{"formula": "Ho2SiO4Te", "sg": "Pbcm", "xc": "ML-r2SCAN+rVV10", "maximum phonon gap width Δω_max [cm-1]": 245}
{"formula": "CuNi₄O₈", "sg": "#166", "xc": "ML-r2SCAN+U", "maximum phonon gap width Δω_max [cm-1]": 0}
{"formula": "SrPt₄P₆", "sg": "#148", "xc": "ML-r2SCAN meta-GGA", "maximum phonon gap width Δω_max [cm-1]": 53}
{"formula": "Sc₄NiAs", "sg": "#124", "xc": "ML-r2SCAN meta-GGA", "maximum phonon gap width Δω_max [cm-1]": 0}
{"formula": "Ba₃CaMn₂O₈", "sg": "#99", "xc": "ML-r2SCAN+U", "maximum phonon gap width Δω_max [cm-1]": 7}
{"formula": "Ca₅Pb₂O₈", "sg": "#71", "xc": "ML-r2SCAN+rVV10", "maximum phonon gap width Δω_max [cm-1]": 0}
{"formula": "Ca₂Bi₂O₅", "sg": "#14", "xc": "ML-r2SCAN meta-GGA", "maximum phonon gap width Δω_max [cm-1]": 4}
{"formula": "La₂Th₃Ga₈Ag₂₂", "sg": "#191", "xc": "ML-r2SCAN meta-GGA", "maximum phonon gap width Δω_max [cm-1]": 4}
{"formula": "BaPtAsO6", "sg": "P312", "xc": "ML-r2SCAN meta-GGA", "maximum phonon gap width Δω_max [cm-1]": 70}
{"formula": "potassium tetrafluorozincate", "sg": "#64", "xc": "ML-r2SCAN meta-GGA", "maximum phonon gap width Δω_max [cm-1]": 3}
{"formula": "Cu₂Mn₃Te₄", "sg": "#119", "xc": "ML-r2SCAN+rVV10", "maximum phonon gap width Δω_max [cm-1]": 12}
{"formula": "HfNiP", "sg": "#62", "xc": "ML-r2SCAN meta-GGA", "maximum phonon gap width Δω_max [cm-1]": 62}
{"formula": "SrCa₁₄VO₁₆", "sg": "#47", "xc": "ML-r2SCAN+U", "maximum phonon gap width Δω_max [cm-1]": 6}
{"formula": "Ta₅Ni₄P₄", "sg": "#87", "xc": "ML-r2SCAN meta-GGA", "maximum phonon gap width Δω_max [cm-1]": 74}
{"formula": "Cu₆BaWSe₈", "sg": "#216", "xc": "ML-r2SCAN meta-GGA", "maximum phonon gap width Δω_max [cm-1]": 47}
{"formula": "CdAl₂(P₂La₇)₂", "sg": "#2", "xc": "ML-r2SCAN+U", "maximum phonon gap width Δω_max [cm-1]": 30}
{"formula": "ScPd₂Ge₂", "sg": "#139", "xc": "ML-r2SCAN meta-GGA", "maximum phonon gap width Δω_max [cm-1]": 30}
{"formula": "BeZn₂In₆Te₆Se₆", "sg": "#4", "xc": "ML-r2SCAN+rVV10", "maximum phonon gap width Δω_max [cm-1]": 170}
{"formula": "ZnZrNb₂O₈", "sg": "#3", "xc": "ML-r2SCAN meta-GGA", "maximum phonon gap width Δω_max [cm-1]": 4}
{"formula": "silver bromide", "sg": "#225", "xc": "ML-r2SCAN meta-GGA", "maximum phonon gap width Δω_max [cm-1]": 0}
{"formula": "FrCs₂Al₃H₁₂", "sg": "#3", "xc": "ML-r2SCAN+rVV10", "maximum phonon gap width Δω_max [cm-1]": 462}
{"formula": "Ca₂FeNbO₆", "sg": "#14", "xc": "ML-r2SCAN meta-GGA", "maximum phonon gap width Δω_max [cm-1]": 108}
{"formula": "ScGaTe₃", "sg": "#36", "xc": "ML-r2SCAN meta-GGA", "maximum phonon gap width Δω_max [cm-1]": 12}
{"formula": "barium metavanadate", "sg": "#62", "xc": "ML-r2SCAN meta-GGA", "maximum phonon gap width Δω_max [cm-1]": 40}